formula & symmetry & system & method & remark & result \\
\hline
tetragonal Cu6O5Pb & I4mm & 300 K & ML-r2SCAN & - & heat-capacity-weighted phonon–phonon linewidth in per cent of frequency 2.56 \\
monoclinic Ca2NiO6W & P21/c & - & ML-r2SCAN+U & - & Young's modulus 204 GPa \\
hexagonal Hf6RuSr2 & P-6m2 & - & ML-r2SCAN & - & reflectance at a wavelength of 550 nm 49.9 % \\
tetragonal KPd5Zn & P4/mmm & - & ML-r2SCAN & - & elastic stiffness constant C12 82 GPa \\
triclinic AuCa9Cl2Hf3N9 & P1 & - & ML-r2SCAN shifted to the HSE06 gap & - & refractive index in the long-wavelength limit 2.54 \\
MgZr3Al4Cu2Au12 & Cmm2 & - & ML-r2SCAN & - & minimum plasma frequency 2.55 eV \\
AlSn3Bi2Sb2 & P321 & - & ML-r2SCAN+rVV10 & - & CIELAB lightness 81.9 \\
rhombohedral Ba2CoGePt3Zn3 & R-3m & - & ML-r2SCAN & - & reflectance at a wavelength of 633 nm 56.2 % \\
GaAs0.75P0.25–In0.125Ga0.875As0.25P0.75 heterointerface, strained to GaAs0.875P0.125 (001) & - & - & ML-HSE06 + spin-orbit coupling & - & predicted energy gap of the second layer 1.85 eV \\
orthorhombic Be2O7Si2Tl2 & Pccn & - & ML-r2SCAN & - & B 50 GPa \\
CuAu (101) on an α-cristobalite-structured SiO2 (111) substrate & - & - & ML-r2SCAN+rVV10 & this method failed a lab check & wetting angle θ 124 degrees \\
P42/mnm TaO2(100) on Cm ScAl3N4(010) [wurtzite (11-20)] & - & - & ML-r2SCAN+rVV10 with HSE06 band edges & this method failed a lab check & φ_Bp 3.28 eV \\